# ML estimates for known or invented materials (not calculations)

calcium vanadium oxide (Ca3V5O12) (space group Ia-3d), (100) surface by ML-r2SCAN → surface energy σ 1.16 J/m²
LiSbF6 (space group R-3), (11-20) surface by ML-r2SCAN → surface energy σ 0.25 J/m²
SrCu9Ti2 (space group I41/amd), (001) surface by ML-r2SCAN → surface energy σ 1.34 J/m²
ScNi2IrB (space group P4/mmm), (111) surface by ML-r2SCAN → surface energy σ 1.92 J/m²